- Ti5Fe2GaC5 (P3m1): ML-r²SCAN shear modulus 134 GPa
- Sc3RhGe3 (Pnma): ML-r²SCAN shear modulus 65 GPa
- Fe2ZrSn (Fm-3m): ML-r²SCAN shear modulus 70 GPa
- Ta3W3Bi (Fd-3m): ML-r²SCAN shear modulus 74 GPa